Surrogate-model predictions

Ti5Al2C3(0001) on CaAl4O7(100) was studied in ML-r²SCAN+rVV10 (remark: this method failed a lab check: work of separation), where its ideal work of separation (W_sep) equals 2.27 J m⁻². MgPd(111) on YGe(001) was studied in ML-r²SCAN+rVV10, where its ideal work of separation (W_sep) equals 2.57 J m⁻². Ir(001) on Ta-ended TaB2(0001) (aluminium diboride structure) was studied in ML-r²SCAN+rVV10 (remark: this method has passed no lab check, and failed one on pairs that react), where its separation work equals 7.18 J m⁻². P63/mmc V2GaC(10-10) on Im-3m V(100) was studied in ML-r²SCAN+rVV10, where its ideal work of separation (W_sep) equals 2.95 J m⁻². Within ML-r²SCAN+rVV10, ZrSiSe(001) on NaF(100) (remark: this method failed a lab check: work of separation) is found to have an ideal work of separation (W_sep) of 0.28 J m⁻². Within ML-r²SCAN+rVV10, corundum-type In2O3(11−20) covered by Pt(001) (remark: this method failed a lab check: a work of adhesion's change between two substrates) is found to have a separation work of 1.72 J m⁻². Within ML-r²SCAN+rVV10, NdS2(010) on c-BN(100) is found to have an ideal work of separation (W_sep) of 1.36 J m⁻². TaAs(101) on W2C(101) was studied in ML-r²SCAN+rVV10, where its ideal work of separation (W_sep) equals 4.18 J m⁻². Pb(111) on Ir(100) was studied in ML-r²SCAN+rVV10, where its ideal work of separation (W_sep) equals 3.4 J m⁻². Within ML-r²SCAN+rVV10, P21/c Co2Al9(001) on I-4 ZnIn2Te4(001) (remark: this method failed a lab check: work of separation) is found to have an ideal work of separation (W_sep) of 1.29 J m⁻². AlGaAs2(100) [zincblende (110)] on FeSe2(101) was studied in ML-r²SCAN+rVV10, where its ideal work of separation (W_sep) equals 0.91 J m⁻². Bi4Ge3O12(110) on PbS(110) was studied in ML-r²SCAN+rVV10, where its ideal work of separation (W_sep) equals 0.81 J m⁻². Within ML-r²SCAN+rVV10, IrGe4(10-11) on ε-GaSe(0001) (remark: this method failed a lab check: work of separation) is found to have an ideal work of separation (W_sep) of 0.26 J m⁻². Within ML-r²SCAN+rVV10, P-62m SrAs(10-10) on Fm-3m CaSe(100) is found to have an ideal work of separation (W_sep) of 0.72 J m⁻². Within ML-r²SCAN+rVV10, PtIn2(111) on Cu(100) is found to have an ideal work of separation (W_sep) of 2.08 J m⁻². Within ML-r²SCAN+rVV10, β-silicon nitride-type Si3N4(10−10) covered by Rh(111) (remark: this method failed its lab check) is found to have a separation work of 2.75 J m⁻². Within ML-r²SCAN+rVV10, Yb(110) on KLaO2(10-14) (remark: this method failed a lab check: work of separation) is found to have an ideal work of separation (W_sep) of 0.89 J m⁻². Within ML-r²SCAN+rVV10, Ta3N5(001) on CaCO3(10-14) is found to have an ideal work of separation (W_sep) of 1.35 J m⁻². AlTi4N3(0001) on SrAu2O4(110) was studied in ML-r²SCAN+rVV10 (remark: this method failed a lab check: work of separation), where its ideal work of separation (W_sep) equals 6.13 J m⁻². Within ML-r²SCAN+rVV10, Fm-3m NiSi2(110) on P31c Si3N4(10-10) (remark: this method failed a lab check: work of separation) is found to have an ideal work of separation (W_sep) of 2.36 J m⁻². IrO2(101) covered by Y(0001) was studied in ML-r²SCAN+rVV10 (remark: this method has passed no lab check, and failed one on pairs that react), where its separation work equals 5.82 J m⁻². Within ML-r²SCAN+rVV10, In(001) on FePd(101) is found to have an ideal work of separation (W_sep) of 2.33 J m⁻². MoSi2(110) on Hf3Ge2(111) was studied in ML-r²SCAN+rVV10, where its ideal work of separation (W_sep) equals 3.54 J m⁻². WC(11-20) on Ta5Si3(101) was studied in ML-r²SCAN+rVV10, where its ideal work of separation (W_sep) equals 5.46 J m⁻². LaCuO3(10-14) on LaPt2(110) was studied in ML-r²SCAN+rVV10, where its ideal work of separation (W_sep) equals 3.91 J m⁻². C2/m NbSb2(10-1) on Pm-3m FeRh(110) was studied in ML-r²SCAN+rVV10, where its ideal work of separation (W_sep) equals 2.21 J m⁻². PtSn2(111) on SrAgP(10-10) was studied in ML-r²SCAN+rVV10 (remark: this method failed a lab check: work of separation), where its ideal work of separation (W_sep) equals 1.02 J m⁻². Within ML-r²SCAN+rVV10, HoTl(110) on BaNb4O6(100) is found to have an ideal work of separation (W_sep) of 2.56 J m⁻². Within ML-r²SCAN+rVV10, Ti(10-10) on TaTe2(20-1) is found to have an ideal work of separation (W_sep) of 2.12 J m⁻². Within ML-r²SCAN+rVV10, LaOCl(001) on InGaO3(11-20) is found to have an ideal work of separation (W_sep) of 0.67 J m⁻². Ti3Ge(101) on ZnSnF6(01-12) was studied in ML-r²SCAN+rVV10 (remark: this method failed a lab check: work of separation), where its ideal work of separation (W_sep) equals 3.64 J m⁻². Within ML-r²SCAN+rVV10, Pm-3m KHgF3(100) on P63mc GaN(10-10) is found to have an ideal work of separation (W_sep) of 2.43 J m⁻².